hafnium phosphide Hf3P [Pnma], (301) face by ML-DFT (r2SCAN) -> surface energy 2.13 J/m²
titanium nickel phosphide TiNi4P4 [P4/mmm] by ML-DFT (r2SCAN) -> shear modulus 64 GPa
melt-quenched amorphous Ge0.29Sb0.31Te0.31Se0.09 by ML-r2SCAN with HSE06's shift (remark: a learned potential made the glass; this method failed a lab check) -> estimated Tauc gap 0.39 eV
dysprosium mercury selenide Dy4HgSe2 [I4/mmm] by ML-r2SCAN+rVV10 -> plasma frequency 2.96 eV
niobium copper silicide NbCuSi [P4/nmm], (111) face by an ML model of the study of adsorption in HSE06+D4 (starting from r2SCAN's structures) -> adsorption energy of O by HSE06+D4 -1.23 eV
K3NbTe4 [Pnma] by ML-r2SCAN+rVV10, quasi-harmonic to first order -> mean linear thermal expansion at 300 K by r2SCAN 28.1 10⁻⁶/K
amorphous Si12Ga7Sb4S77 by ML-r2SCAN+D3 (remark: a learned potential made the glass) -> estimated gap without tail states 1.96 eV
melt-quenched amorphous SiTaYOxNy (Si:Ta:Y = 50:46:4, O:N = 94:6) by ML-DFT (r2SCAN) (remark: a learned potential made the glass) -> estimated gap with tail states 3.35 eV